Al₃Co₆Ag₆Sn₈ [C2] was studied in ML-DFT (r2SCAN), where its reflectance (550 nm) equals 54.1 %.
Within ML-DFT (r2SCAN), NaHoP2O7 [P21] is found to have a largest longitudinal g of 80 mV m/N.